Surrogate-model predictions for known or invented materials (not simulated directly).

[an ML model of the study of adsorption in HSE06 (starting from r2SCAN's structures)] Hf3Zn (P63/mmc), (11-24) surface: DFT-HSE06 adsorption energy of atomic sulfur = -3.69 eV
[ML-RPBE] Mg6SnGeS8(10-10) slab (P6mm): H adsorption energy (RPBE) = 0.47 eV
[an ML model of the study of adsorption in HSE06 (starting from r2SCAN's structures)] Y6Pd2N(111) slab (P21/c): DFT-HSE06 adsorption energy of atomic nitrogen = -2.78 eV
[ML-r2SCAN] V3Os4Al (Im-3m), (110) surface: OH adsorption energy (r2SCAN) = -1.45 eV
[ML-r2SCAN] Sc2SiTe(10-14) slab (R-3m): CO adsorption energy (r2SCAN) = -1.08 eV
[ML-RPBE] MgTi2Al(001) slab (Cmcm): energy of adsorption of OH (GGA-RPBE) = -1.88 eV
[ML-RPBE] BaAgZnO3(-111) slab (P1): S adsorption energy (RPBE) = -0.07 eV
[ML-RPBE] C3P4 (P-43m), (100) surface: H adsorption energy (RPBE) = -0.36 eV
[ML-RPBE] Pd7AuSe2(100) slab (I4/mmm): N adsorption energy (RPBE) = 1.02 eV
[ML-RPBE] Ti3Nb3Al2(011) slab (Pmmm): O adsorption energy (RPBE) = -2.71 eV
[ML-RPBE] Ba3Au(170) slab (Cmcm): energy of adsorption of CH3 (GGA-RPBE) = 0.55 eV
[an ML model of the study of adsorption in HSE06 (starting from r2SCAN+rVV10's structures)] Ca3Ti2Sb3(11-22) slab (P63/mcm): DFT-HSE06 adsorption energy of atomic oxygen = -2.94 eV
[an ML model of the study of adsorption in HSE06+D4 (starting from r2SCAN+rVV10's structures)] Y2Cu12Ga5(11-20) slab (R-3m): HSE06-D4 adsorption energy of CO = -1.77 eV
[ML-r2SCAN] Hf8CoSi3(101) slab (P422): N adsorption energy (r2SCAN) = -3.26 eV
[ML-RPBE] Hf8ZnGa3Ir4(001) slab (I4mm): H adsorption energy (RPBE) = -0.41 eV
[ML-r2SCAN] Ti3C2 (P63/mmc), (11-22) surface: H2O adsorption energy (r2SCAN) = -1.42 eV
[ML-r2SCAN] UAgPt6(201) slab (P4/mmm): O adsorption energy (r2SCAN) = -0.74 eV
[ML-RPBE] Tb2ZnIr3 (R-3m), (11-20) surface: energy of adsorption of CO (GGA-RPBE) = -2.33 eV
[ML-RPBE] Co2CuSn(111) slab (Fm-3m): energy of adsorption of COOH (GGA-RPBE) = -0.87 eV
[ML-RPBE] FeAl2Ge(210) slab (Pna21): N adsorption energy (RPBE) = -0.75 eV
[ML-r2SCAN] YbPdH3(10-1) slab (P21/m): H adsorption energy (r2SCAN) = -0.11 eV
[an ML model of the study of adsorption in HSE06+D4 (starting from r2SCAN's structures)] LaZnSi(0001) slab (P63/mmc): fluorine adsorption energy E_ads at the HSE06-D4 level = -3.25 eV
[ML-RPBE] ZrCo3B2(0001) slab (R-3m): energy of adsorption of NH2 (GGA-RPBE) = -0.92 eV
[ML-RPBE] IrGe4(010) slab (Ccce): H adsorption energy (RPBE) = -0.01 eV